Machine-learning estimates for real and hypothetical materials:

Compound; Symmetry; Theory; r2SCAN band gap with spin-orbit coupling [eV]
Sr2HV3O9; P1; ML-r²SCAN + SOC; 2.24